Neural-network predictions for materials that may not exist (not calculations)

When neutral v_{Cd} in CdPdY (space group Pnma, No. 62) (Cd-rich) is calculated with ML-DFT-r2SCAN, the formation energy is 1.6 eV.

We ran ML-r2SCAN+rVV10 on glassy Al–Sc–Se (81 at.% Al, 8 at.% Sc and 11 at.% Se) (remark: a learned potential made the glass) and found that its formation energy is -0.2 eV/atom.

We ran ML-DFT-r2SCAN on a (312)-oriented surface of NaO₈Pd₆Pu (space group Pm-3, No. 200) and found that its work function is 4.6 eV.

We ran ML-r2SCAN+rVV10 with HSE06 band edges on Pb (111) bonded to antifluorite-type Li₂O (111) and found that its electron barrier is 5.0 eV.

We ran ML-DFT-r2SCAN on a (113)-oriented surface of Mn₅V₄Zn (space group P4/mmm, No. 123) and found that its work function is 4.1 eV.

When glassy As–Te (53 at.% As and 47 at.% Te) is calculated with ML-r2SCAN+D3 (remark: a learned potential made the glass), the predicted gap without tail states is 1.0 eV.

We ran ML-DFT-r2SCAN on Ba₂Ga₅SnSr₃ (space group P1, No. 1) and found that its shear modulus is 22 GPa.

When AgMn₃Pd₁₂ (space group P4/mmm, No. 123) is calculated with ML-DFT-r2SCAN, the formation energy is -0.3 eV per atom.